Surrogate-model predictions

Ca(001) on VSi2(0001)
functional: ML-predicted r2SCAN+rVV10
remark: this method has passed no lab check, and failed one on pairs that react
interfacial work of separation: 1.9 J m⁻²

cubic GaN(111)A with a CuS(0001) overlayer
functional: ML-predicted r2SCAN+rVV10
remark: this method failed a lab check: work of separation
interfacial work of separation: 2 J m⁻²

bcc W(100) with a TmTl(110) overlayer
functional: ML-predicted r2SCAN+rVV10
interfacial work of separation: 3.5 J m⁻²

TiAl(110) with a NbO(100) overlayer
functional: ML-predicted r2SCAN+rVV10
interfacial work of separation: 3.4 J m⁻²